amorphous WSrLaON (17 at.% W, 12.8 at.% Sr, 7.9 at.% La, 35.5 at.% O and 26.8 at.% N) / ML-r2SCAN with HSE06's shift (remark: a learned potential made the glass; this method failed a lab check) / estimated Tauc gap: 3.59 eV
Au₃Pb/SiO₂ / ML-r2SCAN meta-GGA (remark: a learned potential made the glass; this method failed a lab check) / effective work function: 4.08 eV
RbHgCl3 (Pm-3m), (310) surface / ML-r2SCAN+rVV10 / surface energy: 0.24 J/m²
amorphous indium tin silicon oxide (In₀.₅Sn₀.₃₅Si₀.₁₅O₁.₇₅) / ML-r2SCAN+rVV10 (remark: a learned potential made the glass) / formation energy: -1.96 eV/atom
CaNa₂F₈ (I422) / ML-r2SCAN meta-GGA / static dielectric constant: 7.4
2L-KTi₂O₄(OH) / ML-r2SCAN+rVV10 (remark: this method failed a lab check) / work of separation: 0.440 J/m²
crystalline Os₃W/HfO₂ / ML-r2SCAN meta-GGA (remark: a learned potential made the glass) / unrelaxed work of separation: 2.16 J/m²
Cr3Co8Ru6 (I4/mmm) / ML-r2SCAN+rVV10 / estimated band gap: 0.00 eV
Mo₃Lu/Al₂O₃ / ML-r2SCAN meta-GGA (remark: a learned potential made the glass) / unrelaxed work of separation: 2.92 J/m²
amorphous Si-Sc-O (cation ratio Si:Sc = 90:10) / ML-r2SCAN meta-GGA (remark: a learned potential made the glass) / estimated gap with tail states: 4.82 eV
Na(110) deposited on YVO₄(100) / ML-r2SCAN+rVV10 with HSE06 band edges / electron barrier: 0.09 eV
HfCl₃ (C2/m) / ML-r2SCAN+rVV10 / estimated band gap: 0.59 eV
crystalline NbAlN₂/HfO₂ / ML-r2SCAN meta-GGA (remark: a learned potential made the glass) / unrelaxed work of separation: 2.95 J/m²
Y₅Si₄ (Pnma), neutral V_Si, Si-rich / ML-r2SCAN meta-GGA / formation energy: 2.34 eV
BP (P63/mmc), P on B's site / ML-r2SCAN meta-GGA (remark: further charges may be stable) / transition level above valence band (+1/0): 0.90 eV
(010)-oriented Dy₂Al₂TlZnNi₅ surface (Pm) / ML-RPBE / adsorption energy of O by RPBE: -1.47 eV
cubic Ti₃AlN(100) contact on orthorhombic AlGaN₂(010) [wurtzite (10-10)] / ML-r2SCAN+rVV10 with HSE06 band edges (remark: this method failed a lab check) / electron barrier: 1.76 eV
NbNi₂BiP₂O₁₁ (Pbcn) / ML-r2SCAN+U / electron effective mass: 5.5 electron masses
SrGe/N-terminated diamond(001) Schottky junction / ML-r2SCAN meta-GGA / interface energy: 2.37 J/m²
Zr₃Sn (Pmmn) / ML-r2SCAN meta-GGA / phonon-limited resistivity at 300 K: 69 μΩ cm
K3HgZn2F9 (P-3m1) / ML-r2SCAN meta-GGA / hole mass: 1.33 m_e
HfIn22 (Imm2) / ML-r2SCAN meta-GGA / formation energy: 0.02 eV per atom
Sr₃SnS₄ (Cmmm), Ag_Sr / an ML model of the study of a defect (r2SCAN+rVV10, against HSE06's band edges) (remark: further charges may be stable) / defect's formation energy in mid-gap, under the growth that favours it: -0.01 eV
(101̄7)-oriented Nb₂N surface (R3̄m) / ML-r2SCAN meta-GGA / work function: 3.76 eV
amorphous S-Ge-Se (7 at.% Ge and 6 at.% Se, balance S) / ML-r2SCAN with HSE06's shift (remark: a learned potential made the glass; this method failed a lab check) / estimated Tauc gap: 2.36 eV
BaY₂Si₂O₇F₂ (P1̄), Mg_Ba, in the growth that favours it most / ML-r2SCAN with HSE06 band edges (remark: further charges may be stable) / formation energy with Fermi level in mid gap: 1.51 eV
GaBi₂PPd₃ (R3̄m) / ML-r2SCAN meta-GGA / formation energy: -0.29 eV per atom
amorphous Se-Ge-In (34 at.% Ge and 26 at.% In, balance Se) / ML-r2SCAN+rVV10 (remark: a learned potential made the glass) / Young's modulus: 40.8 GPa
Na₃SrU₂Te₆Pb₂F₂ (P1) / ML-r2SCAN+rVV10 / formation energy: -1.56 eV per atom
Ba₂InTaO₆ (C2/m), V_In, in the growth that favours it most / ML-r2SCAN with HSE06 band edges (remark: further charges may be stable) / formation energy with Fermi level in mid gap: -0.01 eV
(010)-oriented KGdTaNbO₇ surface (Imma) / ML-r2SCAN meta-GGA / surface energy: 0.91 J/m²
Al(111) deposited on InTaO₄(1̄11) / ML-r2SCAN+rVV10 with HSE06 band edges / electron barrier: 1.34 eV